Estimated by a model fitted to DFT

compound & symmetry & case & theory & result \\
\hline
rutile SnO$_{2}$ & P4$_{2}$/mnm, No. 136 & nearest-neighbor Be$_{\mathrm{Sn}}$–Ni$_{\mathrm{i}}$ pair & ML-HSE06 & association energy (positive if bound) for neutral pair from neutral constituents 5.3 eV \\
4H-SiC & - & nearest-neighbor P$_{\mathrm{C}}$–V$_{\mathrm{Si}}$ pair & ML-HSE06 & association energy (positive if bound) for E$_{F}$ at the CBM 3.77 eV \\
wurtzite GaN & P63mc & Hf on Ga's site next to interstitial F & estimated HSE06 & association energy (positive if bound) for E$_{F}$ at midgap 1.03 eV \\
wurtzite AlN & P63mc & Nb on Al's site next to Y on Al's site & estimated HSE06 & association energy (positive if bound) for (Nb$_{\mathrm{Al}}$-Y$_{\mathrm{Al}}$)$^{-2}$ from Nb$_{\mathrm{Al}}^{-2}$ + Y$_{\mathrm{Al}}^{0}$ 0.54 eV \\
α-quartz GeO$_{2}$ & P3$_{1}$21, No. 152 & nearest-neighbor Ta$_{\mathrm{Ge}}$–N$_{\mathrm{i}}$ pair & ML-HSE06 & association energy (positive if bound) for neutral pair from neutral constituents 3.35 eV \\
Si & - & nearest-neighbor N$_{\mathrm{Si}}$–Pd$_{\mathrm{Si}}$ pair & ML-estimated HSE06 & association energy (positive if bound) for neutral pair from neutral constituents 1.55 eV \\
β-Si$_{3}$N$_{4}$ & P6$_{3}$/m, No. 176 & nearest-neighbor C$_{\mathrm{i}}$–Cr$_{\mathrm{i}}$ pair & estimated HSE06 & association energy (positive if bound) for E$_{F}$ at the VBM -1.57 eV \\
ordered Hf$_{0.5}$Zr$_{0.5}$O$_{2}$ & Pc, No. 7 & nearest-neighbor Ga$_{\mathrm{Zr}}$–H$_{\mathrm{i}}$ pair, long-range-ordered alloy & surrogate HSE06 & association energy (positive if bound) for E$_{F}$ at midgap 0.6 eV \\